Neural-network predictions for materials that may not exist

Calculations on Ac3 N8 P2 Sb1 (space group P4<sub>3</sub>, No. 78) with ML-DFT (r2SCAN) yield an estimated energy gap of 2.2 eV. With ML-DFT (r2SCAN), we obtain for P and Ta on each other's sites in Co2 Ni1 P1 Ta6 Te2 (space group Cmm2, No. 35) (charge: 0) a defect formation energy E<sub>form</sub> of a closely spaced antisite pair of 3.0 eV. Calculations on amorphous Ni55Nb24La21 oxide with ML-r2SCAN+rVV10 (remark: a learned potential made the glass) yield a density ρ of 5.7 g/cm³. With ML-r2SCAN0, we obtain for La4 O9 Zn3 (space group Pnma, No. 62) a total (electronic + ionic) dielectric constant of 24. With an ML model of the study of a defect (r2SCAN, against HSE06's band edges), we obtain for a Nb-for-Po substitution in Ga2 Li2 Po3 S1 (space group C2, No. 5) (remark: further charges may be stable) a defect formation energy for a midgap Fermi level, minimized over the allowed atomic chemical potentials of 3.9 eV. Calculations on the (01-111) surface of Ca4PuH10 (space group R-3m) with ML-DFT (r2SCAN) yield a work function φ of 2.4 eV. With ML-DFT (r2SCAN), we obtain for Al1 B1 S4 Tl2 (space group I-4, No. 82) a hole mass of 0.9 m_0. With ML-r2SCAN with HSE06 band edges, we obtain for a C-for-O substitution in zinc tantalate (ZnTa<sub>2</sub>O<sub>6</sub>) (space group Pbcn, No. 60) (remark: further charges may be stable) a trap level E<sub>t</sub> − E<sub>v</sub> (0/−1) of 2.8 eV. Calculations on B6 O16 Si2 Sr3 (space group P-1, No. 2) with ML-DFT (r2SCAN) (remark: without LO-TO splitting) yield an ω<sub>max</sub>(Γ) of 1375 1/cm. With ML-r2SCAN+rVV10, we obtain for P21/c Co2Al9(001) on Fm-3m Cu(100) (remark: this method failed a lab check) an interfacial work of separation of 3.2 J/m². Calculations on the Co1 F12 Ga1 Y2 (100) surface (space group P2<sub>1</sub>3, No. 198) (from the bulk band edges) with ML-DFT (r2SCAN) yield an ionisation energy of 9.7 eV. Calculations on amorphous Ge45Se37Nb18 with ML-r2SCAN+rVV10 (remark: a learned potential made the glass) yield a density ρ of 5.2 g/cm³. With ML-r2SCAN+rVV10 with HSE06 band edges, we obtain for P63/mmc Ti(10-10) on P42/mnm ZnF2(100), fit 3 (remark: this method failed a lab check) a Φ<sub>Bn</sub> of 0.9 eV. With ML-r2SCAN with HSE06 band edges, we obtain for a Ge-on-Mg antisite defect in Ba2 Ge2 Mg1 O7 (space group P-1, No. 2) (growth conditions most conducive to defect formation) (remark: further charges may be stable) a defect formation energy at mid-gap of -0.5 eV. With ML-r2SCAN+rVV10, we obtain for single-layer zirconium disulfide in contact with antimony(0001) a work of adhesion W<sub>adh</sub> for rigid separation of 0.3 J/m². With ML-hybrid DFT (HSE06), we obtain for Er2 Ge1 S5 (space group C2/c, No. 15) an electronic part of the relative permittivity (ε<sub>el</sub>) of 5.8. With ML-r2SCAN+U, we obtain for Mg5 Ni3 O8 (space group R-3m, No. 166) (remark: without LO-TO splitting) an ω<sub>max</sub>(Γ) of 591 1/cm. Calculations on an Y-for-Cd substitution in Cd3 Po1 S2 (space group Fdd2, No. 43) with ML-r2SCAN+rVV10 with HSE06 band edges (remark: further charges may be stable) yield a trap level E<sub>t</sub> − E<sub>v</sub> (+1/0) of 1.1 eV. With ML-DFT (r2SCAN), we obtain for Cl1 F6 La1 Ti1 (space group P6<sub>3</sub>/mmc, No. 194) a hole mass of 6 m_0. Calculations on Ge1 H1 Mo1 N3 (space group R3m, No. 160) with ML-hybrid DFT (HSE06) yield an estimated energy gap of 2.1 eV. With ML-r2SCAN+rVV10 with HSE06 band edges, we obtain for the copper(111)/silica(110) (rutile type) interface a Φ<sub>Bn</sub> of 3.3 eV. Calculations on the (01-12) surface of Mg6Zn2NiO9 (space group P-3m1) (from the bulk band edges) with ML-hybrid DFT (HSE06) yield an ionisation energy of 5.6 eV. Calculations on Al5 Br12 F18 Hg5 Na5 (space group P-1, No. 2) with ML-DFT (r2SCAN) yield a hole mass of 5 m_0. With ML-DFT (r2SCAN), we obtain for Al1 S5 Y6 (space group C2/m, No. 12) a formation energy of -2.0 eV/atom.